P2_1/c La2SiO5(010)/Fm-3m Cs2PtCl6(100) interface; ML-r2SCAN+rVV10 (remark: this method failed a lab check); interface separation energy: 0.3 J/m²
FeAuO<sub>3</sub> (space group Pbcm), Fe vacancy (V<sub>Fe</sub>) diffusion, ion charge: 3, path: the easiest; ML-r2SCAN on a learned potential's paths; diffusion energy barrier: 1.6 eV
Ge3Ir2S3 (space group R-3), Br on S's site, in the growth that favours it most; ML-r2SCAN with HSE06 band edges (remark: further charges may be stable); defect formation energy with E<sub>F</sub> halfway between the VBM and CBM: 2.0 eV
Dy5Ta24 (space group I-43m); ML-r2SCAN meta-GGA; plasma energy: 2.0 eV